Estimates, from a fitted model

Columns: ML-estimated band gap [eV]; ML-estimated bulk modulus [GPa]; ML-estimated Debye temperature [kelvin]; ML-estimated Young's modulus [GPa]; ML-estimated highest zone-center phonon frequency [meV]
La0.4Eu1.6Mo2O9 | 3.26 100 351 110 110
SrBa2SnS4 | 2.46 44 239 64 33
CsHgClBr2 | 2.85 24 137 26 27
TaAlBi2O7 | 3.38 120 360 160 110
K10Zn4Si4S17 | 3.86 25 241 30 72
Ag3SF | 1.26 62 163 39 42
AgGdSe4 | 1.15 52 203 55 29
Mn3Ru2Br12 | 1.91 15 141 21 34
Li0.5Ge0.7Sn0.3Pb1.75Se4 | 1.16 32 166 37 42
GaCuAs2Se6 (C2/m) | 1.30 29 187 37 36
cubic antiperovskite Sr3PN | 1.34 56 330 100 41
KBi0.25In0.75Te2 | 1.23 19 149 29 22
Zn0.1Mg0.9SiO3 | 7.93 140 765 210 130
Ga1.96Sn0.04O3 | 4.95 180 552 220 96
RbSn2N3O12 | 3.96 28 282 42 170
NaBi0.9Sb0.1Se2 | 0.62 37 202 50 22
K3Bi2F9 | 4.83 36 259 49 54
AsGePd | 0.73 110 296 130 34
Mo2SeO3 | 1.44 120 408 160 82
K2AgBrO | 2.65 25 190 32 55
Ni3AsCl3O4 (R3) | 3.23 47 320 71 96
Na2IrS3 | 1.23 57 285 75 42
LaN5Si2.92C0.08 | 4.65 160 651 240 150
Cs4Hg0.96F0.04Se4HO0.5 (P21/c) | 1.75 15 115 17 130
CaGeS3 | 2.91 40 294 53 54
Ga6Ag6Ge5S22 | 2.90 43 255 54 51
Fe2Te2.4Mo0.6O8 | 2.46 58 313 73 100
Cu2HgGe0.9Sn0.1S4 | 1.34 74 264 74 48
Eu2Ti1.98V0.02S2O5 | 1.61 140 398 160 76
LaAlTe3 | 1.14 40 189 47 38
Cd0.28Zn0.72S0.5Se0.5 (P63mc) | 2.67 67 263 70 39
K2PtSe2 | 1.56 35 192 40 28